{"compound": "AlAsO4", "space_group": "I41md", "method": "ML-PBEsol+U", "total (electronic + ionic) dielectric constant": 13}
{"compound": "Co(0001) on top of B-terminated aluminium diboride-structured MgB2(0001)", "method": "ML-r²SCAN+rVV10", "remark": "this method failed a lab check", "work of separation [J m⁻²]": 5.2}
{"compound": "tetragonal ScVO4(100)/orthorhombic Si2N2O(100) stack", "method": "ML-r²SCAN+rVV10 with HSE06 band edges", "valence-band offset (ScVO4 minus Si2N2O) [eV]": -1.0}
{"compound": "Li3Hf8ZnCuBi5", "space_group": "P4/m", "method": "ML-r²SCAN", "bulk modulus [GPa]": 80}